# Approximate values from a learned model for possibly hypothetical materials (not simulated directly)

ML-r2SCAN+rVV10 with HSE06 band edges run on film of Rh(001) on BeAl2O4(101) finished: n-type SBH = 4.9 eV
ML-r2SCAN meta-GGA run on tetragonal KAgS (potassium silver sulfide) (space group I4/mmm), T = 300 K finished: phonon thermal conductivity of the isotopically pure crystal = 1.3 W/(m K)
ML-r2SCAN with HSE06 band edges run on tetragonal nickel fluoride (space group P42/mnm), oxygen replacing fluorine (remark: further charges may be stable) finished: charge-state transition level (0/+) referenced to the VBM = 0.4 eV
ML-r2SCAN+rVV10 run on Ni(CO)(FSO4) (space group P21/c), (100) surface finished: VBM depth below vacuum = 7.7 eV
ML-r2SCAN+rVV10 run on Rh(100)/single-layer Sb2Te3 finished: unrelaxed separation energy per unit area = 3.1 J m-2
ML-r2SCAN meta-GGA run on tetragonal BaIrGa6 intermetallic (space group P4/mmm), (1 1 2) face finished: surface energy σ = 0.9 J m-2
ML-r2SCAN with HSE06's shift run on melt-quenched amorphous tantalum germanium oxide (Ta0.76Ge0.24O2.38) (remark: a learned potential made the glass; this method failed a lab check) finished: estimated optical gap E_opt from Tauc extrapolation = 4.8 eV
ML-r2SCAN meta-GGA run on triclinic Ca3Zn2Cd4Cl18 (calcium zinc cadmium chloride) (space group P-1) finished: average electron effective mass = 0.5 mₑ
ML-r2SCAN+rVV10 with HSE06 band edges run on OsSi(110) (P213) on a ScNiBi(110) (F-43m) substrate finished: hole barrier from OsSi into ScNiBi = 0.1 eV
ML-r2SCAN meta-GGA run on spinel mercury chromium selenide, Hg_Se + Se_Hg antisite pair, charge: 0 finished: defect formation energy E_form of a closely spaced antisite pair = 3.0 eV
ML-r2SCAN+rVV10 run on melt-quenched amorphous HfLuSiON (28.7 at.% Hf, 5.5 at.% Lu, 5.1 at.% Si, 30.3 at.% O and 30.3 at.% N) (remark: a learned potential made the glass) finished: energy of formation ΔEf = -2.6 eV atom⁻¹
ML-r2SCAN meta-GGA run on orthorhombic Sc5Si6 (scandium silicide) (space group Cmcm) finished: E_f = -0.7 eV atom⁻¹
ML-r2SCAN meta-GGA run on triclinic NiGe6P8Rh (space group P-1) finished: modulus of rigidity (G) = 58 GPa
ML-r2SCAN+rVV10 run on Ba2MgTe3 (space group Immm) finished: mh* = 0.7 mₑ
ML-r2SCAN meta-GGA run on Gd2RuI6 (space group P-31m), (10-10) surface finished: surface energy σ = 0.0 J m-2
ML-HSE06 hybrid DFT run on AlCr2F9 (space group Fd-3m) finished: estimated bandgap energy = 5.4 eV